{"formula": "monoclinic Mg5Zn3Ta4O18", "sg": "Cc", "xc": "ML-DFT-r2SCAN", "me* [m0]": 1.61}
{"formula": "double-layer GaBr3", "xc": "ML-r²SCAN+rVV10", "remark": "this method failed a lab check", "interlayer separation energy [J m-2]": 0.170}
{"formula": "amorphous Sb14Te9Se77", "xc": "ML-DFT-HSE06", "remark": "a learned potential made the glass", "predicted bandgap energy with band tails omitted [eV]": 1.56}
{"formula": "RbOH·H2O", "sg": "Cmc21", "case": "Ba on Rb's site", "xc": "ML-r²SCAN with HSE06 band edges", "remark": "further charges may be stable", "ε(0/1+) − Ev [eV]": 6.06}